The following values are all machine-learning estimates of the named functional's results, rather than calculations or measurements. Some random noise has been added.

ML-estimated HSE06 neutral-pair binding energy (positive when the pair is more stable than its separate neutral parts) for substitutional W on the Ge site as a nearest neighbour of a single P atom replacing Ge in SiGe (F-43m): 1.0 eV.
If you need the binding energy for germanium containing the Ag-on-Ge substitution and an extra Cu atom between lattice sites as nearest neighbours (remark: all defects neutral), ML-estimated HSE06 gives 1.1 eV.
For reference, the ML-estimated HSE06 pairing energy (isolated neutral defects minus neutral pair, positive if bound) for Hf occupying one Ge site paired with a substitutional Co atom at nearest-neighbour distance in Ge is about 1.2 eV.
Property: total binding energy (neutral cluster relative to all its separate neutral parts, positive if bound); system: the vacancy-centred Se2Be2V cluster in germanium; ML-estimated HSE06 value: 6.0 eV.
For reference, the ML-estimated HSE06 defect binding energy (pair and separate parts all uncharged, positive means bound) for a defect pair in Ge with substitutional Au on the Ge site next to a single Ag interstitial is 1.11 eV.
The ML-estimated HSE06 functional places the defect-defect binding energy for Pt on the Ge sublattice and one Ru atom in place of a host Si atom on neighbouring sites in SiGe (F-43m) (remark: all defects neutral) at 0.52 eV.
At the ML-estimated HSE06 level, the defect-pair binding energy for a single Fe interstitial in the first coordination shell of Ru at an interstitial site in Si (Fd-3m) (remark: all defects neutral) is 1.43 eV.
Q: What is the ML-estimated HSE06 defect-pair binding energy (all species neutral, positive for attraction) for a defect pair in Ge with Be substituting for Ge next to substitutional B on the Ge site? A: 0.10 eV.
The association energy (energy released on pairing, with all species neutral) obtained with ML-estimated HSE06 for the Ni-on-Si substitution with the Zn_i defect as its nearest neighbour in SiGe is 1.8 eV.
ML-estimated HSE06 neutral-state binding energy for substitutional Al on the Si site paired with a single vanadium interstitial at nearest-neighbour distance in SiGe: 1.5 eV.
Turning to a cluster of four C substituted next to a vacancy in Ge after capturing one vanadium atom in an interstitial position (remark: all defects neutral), the ML-estimated HSE06 incremental interstitial binding energy amounts to about 4.44 eV.
Q: What is the ML-estimated HSE06 incremental binding energy (separate cluster and interstitial minus the combined complex, all neutral) for the Hf_i defect trapped by a single PV defect in Ge? A: 3.4 eV.
[ML-estimated HSE06] The pair binding energy (neutral charge states, negative if unbound) for a complex of Cu occupying one Si site and Cu at a site normally held by Si at nearest-neighbour separation in SiGe, ordered as zinc blende (the real alloy is random) is about 0.61 eV.
What does ML-estimated HSE06 give for the binding energy (drop in energy from two distant neutral defects to one neutral pair) of interstitial Fe immediately neighbouring one Sc atom in place of a host Si atom in Si? 2.1 eV.
